Machine-learning estimates, not calculations

We ran ML-estimated HSE06 on the Be_Hf substitutional defect adjacent to one I atom in place of a host O atom in polar orthorhombic HfO2 and found that its binding energy of the neutral pair is 6.58 eV.